Approximate values: calculated results with some random noise added.

The value we adopt for the approximate r2SCAN (Ansatz, on a learned potential's structure, mesh ang: 32) mean segregation energy ΔE$_{seg}$ per point defect of a Σ3(112) grain boundary in W with F in hole 1 and Si in hole 3 and P for its tight atom, in a 3-fold cell is about 0.09 eV.
The approximate DFT-HSE06 data give the complex binding energy (energy released on pairing) for neutral pair from neutral constituents for a substitutional carbon impurity at the silicon site paired with a substitutional magnesium impurity at the silicon site in low quartz (SiO$_2$) (remark: C_Si–Mg_Si can rearrange into a lower defect; the host may rearrange around Mg_Si(0)) as about 1.4 eV.
The electron barrier from YN into GaN obtained with approximate r2SCAN+rVV10 with HSE06 band edges for YN(100) (Fm$\bar{3}$m) covered by GaN(110) (F$\bar{4}$3m) is 0.33 eV.
In this work, the hole barrier from Al$_{0.25}$Ga$_{0.75}$As$_{0.5}$P$_{0.5}$ into In$_{0.25}$Al$_{0.75}$As for the Al$_{0.25}$Ga$_{0.75}$As$_{0.5}$P$_{0.5}$/Al$_{0.75}$In$_{0.25}$As heterojunction (substrate: GaAs(001)) at the approximate HSE06 with spin–orbit coupling level is 0.06 eV.
For migration of the Re$_{Ta}$–V$_{Ta}$ pair in rock-salt TaC (Fm$\bar{3}$m) (remark: The lowest form has the vacancy as far from the guest as the definition allows, so they may repel, and be kept together only by the definition), the highest TS energy among impurity hops expected from approximate DFT-r2SCAN is 4.34 eV.
In the approximate DFT-HSE06 description of Bi in place of As at the interface of AlAs on GaAs(001) (1.56×10¹⁴ per cm²), the E(solute at interface) − E(solute in bulk GaAs) is about 0.0 eV.
For a substitutional sulfur impurity at the oxygen site paired with an oxygen-site vacancy in ZnO, the approximate PBE0 complex binding energy (energy released on pairing) for S$_{O}^{×}$ + V$_{O}^{••}$ → (S$_{O}$-V$_{O}$)$^{••}$ is about -0.25 eV.
What does approximate PBE0 give for the metastable (-/0) defect level above the top of the valence band of Si on N's site next to Ti on Si's site in β-Si3N4 (P63/m)? about 4.31 eV.
We report the approximate r2SCAN+rVV10 work per unit area to separate the interface into two free surfaces for P4/mbm Hf3Si2(100) on Pm-3m Sr3SnO(100) as about 2.3 J/m^2.
Approximate DFT-r2SCAN predicts the E(solute at interface) − E(solute in bulk Si$_{0.5}$Ge$_{0.5}$) for Zn substituting for Ge or Si at the Si$_{0.5}$Ge$_{0.5}$/Si(110) heterointerface (0.6×10¹⁴ per cm²) (remark: the alloy is an ordered stand-in) to be about 0.1 eV.
Using approximate r2SCAN+rVV10 with HSE06 band edges, we find that the hole barrier from WSi$_2$N$_4$ into MoSTe for a MoSTe/WSi$_2$N$_4$ van der Waals heterostructure (remark: this method failed a lab check: barrier for holes) is about -1.09 eV.
Applied to a (20-21) grain boundary in Ru with S in hole 1 and O in hole 2, approximate DFT-r2SCAN gives the mean segregation energy ΔE$_{seg}$ per point defect as about -2.23 eV.
The value we adopt for the approximate DFT-r2SCAN highest TS energy among impurity hops of migration of the C$_{N}$–V$_{N}$ pair in AlN (2+ charge state) is 2.43 eV.
Note on Cu alloyed with Li (T = 800 K): ΔE$_{seg}$ (deepest site) with approximate DFT-r2SCAN is about -0.4 eV.
Going by approximate HSE06 with spin–orbit coupling, the ΔΦ$_{Bn}$ for As_Ge at the a-Ti$_{0.50}$(Si,Ge)0.50/Si$_{0.5}$Ge$_{0.5}$ contact (plane 5, site 3, 3 Ge + 1 Si neighbours, sample 9) should be -0.96 eV.
For reference, the approximate LDA (VASP, on a learned potential's structure) mean segregation energy ΔE$_{seg}$ per point defect for the O-doped Cu Σ5(210) grain boundary (interstitial site 1, 2× cell) is about -1.3 eV.
